Machine-learning estimates for known or invented materials.

an ML model of the study of adsorption in HSE06+D4 (starting from r²SCAN's structures) run on tetragonal YNiC2(211) slab in P4/nmm, No. 129 finished: adsorption energy of CO by HSE06+D4 = -2.00 eV
ML-r²SCAN+rVV10 run on tetragonal BaCu2Sb2 in P4/nmm, No. 129 finished: bulk modulus = 67 GPa
ML-r²SCAN with HSE06's shift run on a-Si0.72Ca0.23Y0.05OxNy (N/(N+O) = 0.2) (remark: a learned potential made the glass; this method failed a lab check) finished: predicted Tauc gap = 5.58 eV
ML-r2SCAN run on amorphous Fe85Al15 (remark: a learned potential made the glass) finished: formation energy = 0.03 eV/atom
ML-r2SCAN run on trigonal CaSnTcO6 in P-31c, No. 163 finished: shear modulus = 46.0 GPa
ML-HSE06 run on monoclinic SbO(SO4)F in P21/c, No. 14 finished: predicted band gap = 4.37 eV
ML-r2SCAN run on orthorhombic Ag3VSe4 in Pmn21, No. 31 finished: predicted band gap = 0.56 eV
ML-r2SCAN run on orthorhombic Al2Pt8Si(140) slab in Amm2, No. 38 finished: work function = 5.20 eV
ML-r2SCAN run on HfNb5 in C2/m finished: energy of formation = 0.05 eV per atom
an ML model of a dielectric-dependent hybrid + spin-orbit coupling run on BiSc0.5In0.5O3/Ca0.5Pb0.5Hf0.75Ti0.25O3 on Ba0.5Ca0.5GeO3(001) (remark: this method failed a lab check) finished: hole barrier from the first layer into the second = -0.19 eV
ML-r²SCAN with HSE06 band edges run on film of ScCu on Si(110), with segregated Bi (remark: this method failed a lab check) finished: electron barrier = 0.26 eV
ML-r2SCAN run on orthorhombic PaGe2O2N3(001) slab in Cmcm, No. 63 finished: ionization potential = 5.73 eV